Estimates for ideal, clean interfaces

In(101) on top of PtSi(111) by estimated r²SCAN+rVV10 (remark: this method has passed no lab check, and failed one on pairs that react) -> work of separation 1.74 J/m²
P-421c Pd4S(100) on I-42d CuBS2(103) by estimated r²SCAN+rVV10 (remark: this method failed a lab check: work of separation) -> work of separation 1.73 J/m²
ZrRh3(100) deposited on BaWO4(001) by estimated r²SCAN+rVV10 (remark: this method failed a lab check: work of separation) -> work of separation 1.57 J/m²
TiGa3(001) deposited on Rh(110) by estimated r²SCAN+rVV10 -> work of separation 4.81 J/m²
WB(001) deposited on HfSiO4(110) by estimated r²SCAN+rVV10 (remark: this method failed a lab check: work of separation) -> work of separation 0.96 J/m²
SrTl(111) deposited on Na2Te(111) by estimated r²SCAN+rVV10 (remark: this method failed a lab check: work of separation) -> work of separation 0.47 J/m²
HfPdSn(100) deposited on cubic GaN(100) by estimated r²SCAN+rVV10 -> work of separation 4.01 J/m²
CuS(0001) deposited on SnS(100) by estimated r²SCAN+rVV10 (remark: this method failed a lab check: work of separation) -> work of separation 0.78 J/m²
HfB2(0001) deposited on Na2PtO2(011) by estimated r²SCAN+rVV10 (remark: this method failed a lab check: work of separation) -> work of separation 1.07 J/m²
Tm(0001) deposited on NaRhO2(10-14) by estimated r²SCAN+rVV10 (remark: this method failed a lab check: work of separation) -> work of separation 3.76 J/m²
NbSb2(10-1) deposited on Ru7B3(10-10) by estimated r²SCAN+rVV10 -> work of separation 2.76 J/m²
ZrGe(001) deposited on Ti2AlN(0001) by estimated r²SCAN+rVV10 -> work of separation 3.78 J/m²